Q: What does ML-HSE06 give for the $\mathrm{Sn_{In}}$ defect in GaInO$_{3}$ [P6$_{3}$/mmc] (remark: further charges may be stable)?
A: The charge-state transition level (+/0) referenced to the VBM is 3.29 eV.

Task: estimate the ML-HSE06+D3 result for a neutral Se vacancy in LuBSe3 [Cmc21] (Se-rich).
Answer: E$_{f}$ 3.48 eV